Crystal  Space group  System  Method  Remark  Result
Sc2Se3  Fddd, no. 70  Sb-on-Se substitution  ML-r2SCAN with HSE06 band edges  further charges may be stable  (0/-) level relative to the valence band maximum 0.64 eV
ordered Cs0.5Li0.5B6H6  P1, no. 1  -  ML-r2SCAN  -  effective mass (holes) 11.9 m_0